ML estimates for real and hypothetical materials.

CsSc3(SeO3)2F6 in P-3m1, no. 164 by ML-r²SCAN => static dielectric constant 8